Estimated by a model fitted to DFT

- 4H-SiC (P63mc), complex of a B atom occupying a C site and Se substituting for Si: estimated HSE06 binding energy for B_C(-1) + Se_Si(+1) → B_C–Se_Si(0) 1.52 eV
- bixbyite In2O3, F on O's site next to Y on In's site: ML-predicted HSE06 defect-pair binding energy for F_O(+1) + Y_In(0) → F_O–Y_In(+1) 0.1 eV
- α-quartz SiO2, V_Si-H_i pair: ML-predicted HSE06 binding energy of the +1 complex 1.47 eV
- diamond, Si in place of one C atom next to substitutional Ti on the C sublattice: ML-estimated HSE06 energy gain upon Si_C(0) + Ti_C(0) → Si_C–Ti_C(0) -2.06 eV
- anatase (TiO2), Sr-on-Ti substitution adjacent to the Na-on-Ti substitution: estimated HSE06 binding energy (Fermi level at the conduction band's bottom) -0.46 eV
- diamond cubic Si (Fd-3m), nearest-neighbor pair of substitutional Pt on the Si sublattice and Ag at a Si site: surrogate HSE06 pair binding energy (Ag_Si(0) + Pt_Si(+1) → Ag_Si–Pt_Si(+1)) 1.46 eV
- CuAu-I ordered InGaAs2, Sb on the In sublattice with the Ti-on-In substitution as its nearest neighbour, an ordered alloy: ML-HSE06 binding energy when E_F lies at the valence band's top -0.52 eV
- β-Ga2O3 (C2/m), Mn in place of one Ga atom next to interstitial Fe: ML-predicted HSE06 neutral binding energy 1.8 eV
- zinc-blende InP (F-43m), substitutional Y on the In site paired with interstitial Na at nearest-neighbour distance: ML-HSE06 binding energy when E_F lies at mid-gap 0.04 eV
- wurtzite GaN, Al occupying one Ga site and Te at a site normally held by N side by side: ML-predicted HSE06 charge-neutral pair binding energy 0.04 eV
- HfSiO4 (I41/amd), Mg atom occupying a Hf site paired with a Cl_i interstitial: ML-estimated HSE06 binding energy (attraction positive) for Mg_Hf(0) + Cl_i(+2) → Mg_Hf–Cl_i(+2) 1.74 eV
- theta-Al2O3, interstitial vanadium atom complexed with a substitutional Si impurity at the Al site: ML-hybrid DFT (HSE06) binding energy (positive if they attract) (Si_Al(-1) + vanadium_i(0) → Si_Al–vanadium_i(-1)) 1.44 eV
- Hf0.5Zr0.5O2 in hafnia's polar orthorhombic form, with Hf and Zr in alternate (001) planes, nearest-neighbor pair of Ga substituting for Hf and Fe at a Zr site: ML-predicted HSE06 binding energy (positive if they attract) (Fe_Zr(-2) + Ga_Hf(-1) → Fe_Zr–Ga_Hf(-3)) -0.11 eV
- zinc-blende GaAs (F-43m), Ge_Ga substitution paired with an oxygen atom occupying an arsenic site: estimated HSE06 binding energy in the neutral charge state 1.45 eV
- cubic Y2O3, Al on Y's site next to Ti on Y's site: ML-predicted HSE06 pair binding energy (Al_Y(+1) + Ti_Y(+1) → Al_Y–Ti_Y(+2)) 0.25 eV
- monoclinic HfO2, Li occupying one Hf site as a nearest neighbour of an interstitial N atom: estimated HSE06 binding energy associated with Li_Hf(-2) + N_i(+2) → Li_Hf–N_i(0) 3.75 eV